Estimates for ideal, clean interfaces

Within estimated r2SCAN+rVV10, the orthorhombic copper monotelluride (001)/trigonal barium zincate (10-10) interface (remark: this method failed a lab check: work of separation) is found to have a work of separation per unit area of 0.3 J m⁻². Within estimated r2SCAN+rVV10, the antifluorite dirhodium phosphide (110)/trirutile magnesium bismuthate (110) interface (remark: this method failed a lab check: work of separation) is found to have a work of separation per unit area of 2.9 J m⁻². the hexagonal Zr5Si3(10-10)/hexagonal tungsten disulfide (0001) interface was studied in estimated r2SCAN+rVV10 (remark: this method failed a lab check: work of separation), where its work of separation per unit area equals 1.7 J m⁻². Within estimated r2SCAN+rVV10, P6/mmm YCo5(10-10) on Pm-3m TbMg(110) is found to have a work of separation per unit area of 3.3 J m⁻².